Values estimated by a neural network for materials that may not exist (not simulated directly):

At the ML-HSE06 level, SrSi2NiBi2PbS10 [P21/m] shows an estimated band gap of 2.2 eV. At the ML-r2SCAN level, Zr4NbAl [Cmmm] shows an estimated band gap of 0.0 eV. According to ML-r2SCAN, MgSeO3·2H2O [P21/c] has a mean lattice thermal conductivity with one isotope of each element at 300 K by the Boltzmann equation in r2SCAN of 2.8 W/(m K). At the ML-r2SCAN+rVV10 level, Pb5O2I6 [C2/m] shows an electron effective mass of 0.5 m_e. According to ML-r2SCAN, a neutral gadolinium-site vacancy (VGd) in Gd6WO12 [R-3] (Gd-rich growth conditions) has a formation energy of 13.1 eV. At the ML-r2SCAN+rVV10 level, a Pt3Sn(111) coating on AlPO4(10−12) (remark: this method failed a lab check) shows a work of separation of 0.6 J/m². According to ML-r2SCAN, Mg4IrPt2 [R-3m] has a plasma frequency of 4.7 eV. At the ML-r2SCAN level, Ti4VRu5 [P4/mmm] shows a formation energy of -0.7 eV/atom. According to ML-r2SCAN with HSE06 band edges, Y2In on top of Si(001), with segregated Zn (remark: this method failed a lab check) has an electron barrier of 0.1 eV. According to ML-HSE06 with spin–orbit coupling, ZnS0.5625Te0.4375/Al0.1875Ga0.8125As0.75P0.25 on Al0.3125Ga0.6875As0.75Sb0.25(001) (remark: this method failed a lab check) has an electron barrier from the first layer into the second of -0.2 eV. At the ML-r2SCAN+rVV10 level, R-3m PtCoO2(0001) on Pm-3m NdCd(100) (remark: this method failed a lab check) shows a work of separation of 5.6 J/m². According to ML-r2SCAN, Sr2AgAl3 [Fmmm] has a formation energy of -0.3 eV/atom.